Surrogate-model predictions

| compound | method | remark | interfacial work of separation [J/m2] |
|---|---|---|---|
| hexagonal NbAu2(10-10)/orthorhombic NiSi(001) interface | ML-predicted r2SCAN+rVV10 | - | 3.9 |
| Ca(001) on TaN(001) (rock salt structure) | ML-predicted r2SCAN+rVV10 | this method has passed no lab check, and failed one on pairs that react | 1.5 |
| P63/mmc Re(10-11) on Cm ScAl3N4(010) [wurtzite (11-20)] | ML-predicted r2SCAN+rVV10 | this method failed a lab check: work of separation | 2.9 |
| Zr(0001) on V-ended VB2(0001) (aluminium diboride structure) | ML-predicted r2SCAN+rVV10 | this method has passed no lab check, and failed one on pairs that react | 4.4 |
| Pm-3m CoGa(111) on Pm-3m MgAu(111) | ML-predicted r2SCAN+rVV10 | - | 2.7 |
| Fdd2 Y3Ge5(010) on P42/mnm MnO2(100) | ML-predicted r2SCAN+rVV10 | this method failed a lab check: work of separation | 2.2 |
| Pm-3m LaB6(111) on P63/mmc Ta2AlC(0001) | ML-predicted r2SCAN+rVV10 | - | 3.9 |
| cubic Al(111)/cubic ThRh3(111) interface | ML-predicted r2SCAN+rVV10 | - | 4.1 |
| tetragonal MoO2(100)/cubic Ca(100) interface | ML-predicted r2SCAN+rVV10 | - | 2.7 |
| hexagonal YSi2(11-20)/orthorhombic SrY2O4(100) interface | ML-predicted r2SCAN+rVV10 | this method failed a lab check: work of separation | 0.7 |
| Pt3Sn(111) on GeO2(100) (rutile structure) | ML-predicted r2SCAN+rVV10 | this method failed a lab check: a work of adhesion's change between two substrates | 0.5 |
| cubic SrHg(110)/rhombohedral PtTe(0001) interface | ML-predicted r2SCAN+rVV10 | - | 1.3 |
| trigonal TiTe2(0001)/hexagonal SrAg5(10-10) interface | ML-predicted r2SCAN+rVV10 | - | 1.2 |
| cubic YB12(110)/SnSe(100) (Pnma) interface | ML-predicted r2SCAN+rVV10 | this method failed a lab check: work of separation | 1.1 |
| rhombohedral LaCuO3(11-20)/cubic NiSi2(110) interface | ML-predicted r2SCAN+rVV10 | - | 3.5 |
| Fm-3m Pd(111) on Fd-3m LiZn(111) | ML-predicted r2SCAN+rVV10 | - | 3.1 |
| Rh(111) on N-ended TaN(10−12) (tungsten carbide structure) | ML-predicted r2SCAN+rVV10 | this method has passed no lab check, and failed one on pairs that react | 2.8 |
| P-43m Cu3TaTe4(100) on P4/nmm PbClF(001) | ML-predicted r2SCAN+rVV10 | - | 0.5 |
| hexagonal TaB2(0001)/W(111) (Im-3m) interface | ML-predicted r2SCAN+rVV10 | - | 5.3 |
| P63/mmc InSe(0001) on Pnma SrGd2O4(100) | ML-predicted r2SCAN+rVV10 | - | 0.3 |
| cubic YZn(100)/cubic Cu(111) interface | ML-predicted r2SCAN+rVV10 | - | 3 |
| P-3m1 La2O3(0001) on P-3m1 CaI2(0001) | ML-predicted r2SCAN+rVV10 | - | 0.2 |
| cubic YPt2(111)/orthorhombic SrCaSn(100) interface | ML-predicted r2SCAN+rVV10 | this method failed a lab check: work of separation | 1.9 |
| cubic ScNiSb(110)/tetragonal CuGaS2(110) interface | ML-predicted r2SCAN+rVV10 | - | 1.4 |
| tetragonal TiAl3(001)/cubic RhSi(100) interface | ML-predicted r2SCAN+rVV10 | - | 3.3 |
| cubic HfN(100)/tetragonal In(001) interface | ML-predicted r2SCAN+rVV10 | - | 1.4 |
| I4/mmm ZrH2(101) on C2/c Ta6S(100) | ML-predicted r2SCAN+rVV10 | - | 2.6 |
| CaCO3(10−14) (calcite type) covered by Al(001) | ML-predicted r2SCAN+rVV10 | this method failed a lab check: a work of adhesion's change between two substrates | 0.5 |
| hexagonal Hf(0001)/hexagonal TaGe2(10-10) interface | ML-predicted r2SCAN+rVV10 | - | 3.7 |
| tetragonal ZrH2(101)/monoclinic TaS3(10-2) interface | ML-predicted r2SCAN+rVV10 | - | 1.2 |
| tetragonal AlInP2(100) [zincblende (110)]/orthorhombic NdGaO3(001) interface | ML-predicted r2SCAN+rVV10 | - | 1.9 |
| hexagonal NbGe2(10-10)/orthorhombic LaAsTe(001) interface | ML-predicted r2SCAN+rVV10 | this method failed a lab check: work of separation | 1.4 |